# A fitted model's guesses (not first-principles results)

With ML-HSE06, we obtain for the (110) surface of FeO6SbV (P42nm) (from the bulk band edges) an ionization energy of 8.05 eV.
Calculations on Cu3Au(111) on Zr-ended SrZrO3(010) (orthorhombic perovskite structure) with ML-r2SCAN+rVV10 with HSE06 band edges yield an n-type Schottky barrier height of 2.17 eV.
Calculations on PbMg3Rh8Te12 (P1) with ML-GW (G0W0 from r2SCAN) yield a predicted E_g of 0.44 eV.
Calculations on the (210) surface of Zr4InSi (P4/mcc) with ML-PBEsol yield an electron work function of 3.94 eV.